These calculated values have been blurred a little, so none is exact

| Crystal | Symmetry | Case | Method | Remark | Result |
|---|---|---|---|---|---|
| Si-I | - | B-on-Si substitution in the first coordination shell of Sn occupying one Si site | approximate HSE06 | - | binding energy when E_F lies at mid-gap 0.22 eV |
| 4H-SiC | - | N_C-Si_C pair | approximate HSE06 | - | binding energy for N_C(+1) + Si_C(0) → N_C–Si_C(+1) -0.13 eV |
| zinc-blende GaAs | - | B_Ga-Si_Ga complex | approximate HSE06 | - | binding energy with the Fermi level at the conduction band's bottom -0.02 eV |
| corundum (Al2O3) | - | Ga_Al substitutional defect and F on the O sublattice on neighbouring sites | approximate HSE06 | - | thermodynamic charge transition level (+1/-1) from the valence band 6.56 eV |
| m-ZrO2 | - | first-neighbour pair formed by C occupying one O site and the Cl-on-O substitution | approximate HSE06 | a level of C_O–Cl_O may be missing | binding energy of the complex formed via C_O(+3) + Cl_O(+1) → C_O–Cl_O(+4) -0.39 eV |
| zinc-blende AlAs | - | Mo atom at an interstitial site in charge state 0 | approximate HSE06 | At the highest saddle the closed shell isn't the lowest electronic state; If the spin changes on the way, to 4 unpaired electrons, the barrier in r2SCAN could be as low as 2.25 eV; If the spin changes on the way, to 4 unpaired electrons, the barrier in HSE06 could be as low as 2.22 eV; If the spin changes on the way, to 2 unpaired electrons, the barrier in r2SCAN in the smaller cell could be as low as 2.72 eV | kinetic barrier to long-range diffusion (in all three dimensions) 3.16 eV |
| monoclinic HfO2 | P21/c | Mg on Hf's site next to Zr on Hf's site | approximate HSE06 | - | transition level above valence band (0/-2) 1.51 eV |
| wurtzite GaN | P63mc | arsenic on the nitrogen site next to zinc substituting for gallium | approximate HSE06 | As_N–Zn_Ga(+3) can rearrange into a lower defect; As_N–Zn_Ga can rearrange into a lower defect | thermodynamic +3/+1 level above the valence band -0.36 eV |
| anatase TiO2 | - | 0 state of Ar on interstitial sites | approximate HSE06 | - | rate-limiting migration barrier (in all three dimensions) 0.26 eV |
| bixbyite In2O3 | - | Ga on In's site next to interstitial F | approximate HSE06 | Ga_In–F_i can rearrange into a lower defect; F_i can rearrange into a lower defect | binding energy (Fermi level at mid-gap) -0.01 eV |
| HfZrO4 | - | mobile interstitial Li with charge +1, ordered ferroelectric | approximate r2SCAN | - | kinetic barrier to long-range diffusion (along [1 0 0]) 1.27 eV |
| cubic Y2O3 | Ia-3 | nearest-neighbor pair of the oxygen vacancy and hafnium replacing an yttrium atom | approximate HSE06 | - | binding energy of the complex formed via Hf_Y(+1) + v_O(+1) → Hf_Y–v_O(+2) -0.77 eV |
| β-Si3N4 | P63/m | Al on Si's site next to O on N's site | approximate HSE06 | the host may rearrange around O_N(0) | binding energy with pair and constituents neutral 4.92 eV |
| rock-salt MgO | - | Li occupying one Mg site with substitutional Li on the Mg site as its nearest neighbour | approximate HSE06 | - | complex binding energy for total charge 0 0.31 eV |
| TaN | P-6m2 | W substituting Ta and migrating via a Ta vacancy, WC-type | approximate r2SCAN | - | migration barrier (along [0 0 1]) 3.98 eV |
| Ge | Fd-3m | migration of interstitial tantalum, diamond-cubic, charge +1, unpaired electrons: 2 | approximate r2SCAN | - | migration energy (in all three dimensions) 0.85 eV |
| C | - | Zn interstitial in the 0 charge state, diamond-cubic | approximate r2SCAN | At the lowest form the closed shell isn't the lowest electronic state; In r2SCAN, at the lowest form, the triplet lies only -0.04 eV from the closed shell before it relaxes, and no path was calculated in it | migration barrier (along [1 0 -1]) 1.98 eV |
| BN | F-43m | As_N–V_N complex carrying total charge +1, zinc-blende | approximate r2SCAN | - | long-range migration barrier (in all three dimensions) 7.14 eV |
| Sc2O3 | Ia-3 | migration of interstitial Mg, bixbyite, charge +2 | approximate HSE06 | 1 of the search's elastic bands or relaxations gave no result, which could hide a lower path | migration barrier (in all three dimensions) 1.46 eV |
| α-quartz SiO2 | - | substitutional zirconium on the silicon sublattice beside carbon at an oxygen site | approximate HSE06 | C_O–Zr_Si(-1) has rearranged away from the named sites; C_O–Zr_Si(-2) has rearranged away from the named sites | transition level above valence band (-1/-2) 5.11 eV |
| tetragonal SrTiO3 | - | single F atom replacing O as a nearest neighbour of substitutional F on the O site | approximate HSE06 | sensitive to the host's soft mode; the perfect host can distort, which the reference lacks | neutral binding energy 0.03 eV |
| wurtzite AlN | P63mc | nearest-neighbor pair of Li in place of one Al atom and Hf on the Al site | approximate HSE06 | - | binding energy (positive if they attract) (Hf_Al(+1) + Li_Al(-2) → Hf_Al–Li_Al(-1)) 1.39 eV |
| hexagonal La2O3 | - | Ge substituting for La paired with substitutional Zr on the La sublattice | approximate HSE06 | the host may rearrange around Ge_La–Zr_La(+3) | stabilization energy of the pair in Ge_La(+1) + Zr_La(+1) + h⁺ → Ge_La–Zr_La(+3) 0.53 eV |
| zinc-blende InP | F-43m | Be at a site normally held by In adjacent to P at a site normally held by In | approximate HSE06 | - | binding energy of the pair in charge state -1 0.35 eV |
| GeO2 | - | Ga on interstitial sites [+1], α-quartz | approximate r2SCAN | The lowest form's or the saddle's largest moves, in the smaller cell and then in HSE06, add up to over 0.8 Å, so HSE06's value is less sure | activation energy for migration (along [0 0 1]) 1.05 eV |
| HfSiO4 | I41/amd | Si vacancy beside a missing O atom | approximate HSE06 | v_O–v_Si can rearrange into a lower defect; v_Si(0) can rearrange into a lower defect; v_Si can rearrange into a lower defect | binding energy in the neutral charge state 6.03 eV |
| crystalline InGaZnO4, with Ga and Zn ordered in rows | - | substitutional N on the O site and a single Zn vacancy on neighbouring sites | approximate HSE06 | the host may rearrange around N_O–v_Zn(0); N_O–v_Zn can rearrange into a lower defect; the host may rearrange around v_Zn(0) | binding energy of the neutral pair 1.9 eV |
| β-Ga2O3 | - | single C atom replacing O as a nearest neighbour of Mg substituting for Ga | approximate HSE06 | the host may rearrange around C_O–Mg_Ga(+3) | binding energy (attraction positive) for C_O(+4) + Mg_Ga(-1) → C_O–Mg_Ga(+3) 1.33 eV |
| SnO2 | P42/mnm | C_i^+4, rutile | approximate r2SCAN | - | migration barrier (along [0 0 1]) 1.49 eV |
| wurtzite ZnO | - | S on the O sublattice adjacent to a vacant Zn site | approximate HSE06 | S_O–v_Zn can rearrange into a lower defect | transition level for 0/-2 relative to the VBM 1.41 eV |
| Si2N2O | Cmc21 | B_Si-O_N complex | approximate HSE06 | - | binding energy (positive if they attract) (between neutral defects) 5.86 eV |